{"formula": "R-3m KTbS2(0001) on P-3m1 AgScSe2(10-10)", "xc": "ML-r²SCAN+rVV10 with HSE06 band edges", "remark": "4f levels left out", "valence band step from AgScSe₂ to KTbS₂ [eV]": 0.92}
{"formula": "Pa-3 MgSe2(110) on C2/m SrBi2O4(100)", "xc": "ML-r²SCAN+rVV10 with HSE06 band edges", "valence band step from SrBi₂O₄ to MgSe₂ [eV]": 1.06}
{"formula": "CuGaO₂(011̄2) deposited on NaYS₂(101̄4)", "xc": "ML-r²SCAN+rVV10 with HSE06 band edges", "valence band step from NaYS₂ to CuGaO₂ [eV]": 0.40}
{"formula": "CaI₂(0001) deposited on TlBr(110)", "xc": "ML-r²SCAN+rVV10 with HSE06 band edges", "valence band step from TlBr to CaI₂ [eV]": -1.13}
{"formula": "P-3m1 CaO2H2(0001) on P-3m1 SnS2(0001)", "xc": "ML-r²SCAN+rVV10 with HSE06 band edges", "valence band step from SnS₂ to CaO₂H₂ [eV]": 1.09}
{"formula": "BaNb₂O₆(001) deposited on cubic B(110), lattice match 2", "xc": "ML-r²SCAN+rVV10 with HSE06 band edges", "valence band step from B to BaNb₂O₆ [eV]": -3.47}
{"formula": "AgAlSe₂(101) deposited on As₂S₃(010)", "xc": "ML-r²SCAN+rVV10 with HSE06 band edges", "valence band step from As₂S₃ to AgAlSe₂ [eV]": 0.54}
{"formula": "Na₃P(101̄0) deposited on Cr₂O₃(0001)", "xc": "ML-r²SCAN+rVV10 with HSE06 band edges", "valence band step from Cr₂O₃ to Na₃P [eV]": 1.98}
{"formula": "Pmc21 AlGaN2(110) [wurtzite (10-10)] on P63/mmc ScAl3C3(0001)", "xc": "ML-r²SCAN+rVV10 with HSE06 band edges", "valence band step from ScAl₃C₃ to AlGaN₂ [eV]": -3.07}
{"formula": "RbSmSe₂(101̄1) deposited on LaCuO₂(011̄2)", "xc": "ML-r²SCAN+rVV10 with HSE06 band edges", "remark": "4f levels left out", "valence band step from LaCuO₂ to RbSmSe₂ [eV]": 0.59}
{"formula": "GeSb₂Te₄(0001) deposited on In₂Si₂O₇(110)", "xc": "ML-r²SCAN+rVV10 with HSE06 band edges", "valence band step from In₂Si₂O₇ to GeSb₂Te₄ [eV]": 3.45}
{"formula": "Zn₂SnO₄(010) [spinel (110)] deposited on hexagonal MoTe₂(0001)", "xc": "ML-r²SCAN+rVV10 with HSE06 band edges", "valence band step from MoTe₂ to Zn₂SnO₄ [eV]": -1.18}
{"formula": "CsCl(110) deposited on BAs(110)", "xc": "ML-r²SCAN+rVV10 with HSE06 band edges", "valence band step from BAs to CsCl [eV]": -1.44}
{"formula": "ScPdSb(110) deposited on Ba₂HfS₄(110)", "xc": "ML-r²SCAN+rVV10 with HSE06 band edges", "valence band step from Ba₂HfS₄ to ScPdSb [eV]": 2.11}
{"formula": "PtS(100) deposited on InGaN₂(010) [wurtzite (10-10)]", "xc": "ML-r²SCAN+rVV10 with HSE06 band edges", "valence band step from InGaN₂ to PtS [eV]": 0.78}
{"formula": "La₂Pd₂O₅(100) deposited on Ca₃BN₃(110)", "xc": "ML-r²SCAN+rVV10 with HSE06 band edges", "valence band step from Ca₃BN₃ to La₂Pd₂O₅ [eV]": -1.95}
{"formula": "R-3m YOF(0001) on P42/mnm MgF2(100)", "xc": "ML-r²SCAN+rVV10 with HSE06 band edges", "valence band step from MgF₂ to YOF [eV]": 3.18}
{"formula": "In₆WO₁₂(112̄0) deposited on CaSnF₆(011̄2)", "xc": "ML-r²SCAN+rVV10 with HSE06 band edges", "valence band step from CaSnF₆ to In₆WO₁₂ [eV]": 3.90}
{"formula": "rhombohedral LaAlO₃(112̄0) deposited on Y₂O₃(110)", "xc": "ML-r²SCAN+rVV10 with HSE06 band edges", "valence band step from Y₂O₃ to LaAlO₃ [eV]": 0.12}
{"formula": "Fm-3m RbF(100) on R-3m GaGeTe(0001)", "xc": "ML-r²SCAN+rVV10 with HSE06 band edges", "valence band step from GaGeTe to RbF [eV]": -3.03}
{"formula": "ScAlO₃(001) deposited on ZnTe(110)", "xc": "ML-r²SCAN+rVV10 with HSE06 band edges", "valence band step from ZnTe to ScAlO₃ [eV]": -2.80}
{"formula": "Cu₂GeS₃(010) deposited on tetragonal BaTiO₃(100)", "xc": "ML-r²SCAN+rVV10 with HSE06 band edges", "valence band step from BaTiO₃ to Cu₂GeS₃ [eV]": 2.25}
{"formula": "I-42d CuGaS2(103) on I41/amd YVO4(110)", "xc": "ML-r²SCAN+rVV10 with HSE06 band edges", "valence band step from YVO₄ to CuGaS₂ [eV]": 3.24}
{"formula": "Pnma SnS(100) on P43212 ZnP2(001)", "xc": "ML-r²SCAN+rVV10 with HSE06 band edges", "valence band step from ZnP₂ to SnS [eV]": 0.24}
{"formula": "SnF₄(001) deposited on CaSe(100)", "xc": "ML-r²SCAN+rVV10 with HSE06 band edges", "valence band step from CaSe to SnF₄ [eV]": -5.47}
{"formula": "BaZnOS(011) deposited on PdBr₂(0001) (R3̄m)", "xc": "ML-r²SCAN+rVV10 with HSE06 band edges", "valence band step from PdBr₂ to BaZnOS [eV]": 1.06}
{"formula": "P4/nmm LaCuOSe(101) on P63mc GaN(10-10)", "xc": "ML-r²SCAN+rVV10 with HSE06 band edges", "valence band step from GaN to LaCuOSe [eV]": 1.48}
{"formula": "GaAs(111)A deposited on monoclinic BiVO₄(110), lattice match 2", "xc": "ML-r²SCAN+rVV10 with HSE06 band edges", "valence band step from BiVO₄ to GaAs [eV]": 2.58}
{"formula": "ilmenite-type CaSnO₃(011̄2) deposited on monoclinic Al₂O₃(100)", "xc": "ML-r²SCAN+rVV10 with HSE06 band edges", "valence band step from Al₂O₃ to CaSnO₃ [eV]": -0.20}
{"formula": "ZnO(101̄0) deposited on Ba₂OTe(001)", "xc": "ML-r²SCAN+rVV10 with HSE06 band edges", "valence band step from Ba₂OTe to ZnO [eV]": -1.23}
{"formula": "P4/nmm WO3(001) on Pbca ZnAs(100)", "xc": "ML-r²SCAN+rVV10 with HSE06 band edges", "valence band step from ZnAs to WO₃ [eV]": -2.34}
{"formula": "Si(100) deposited on trigonal La₂O₃(011̄1), lattice match 2", "xc": "ML-r²SCAN+rVV10 with HSE06 band edges", "valence band step from La₂O₃ to Si [eV]": 2.94}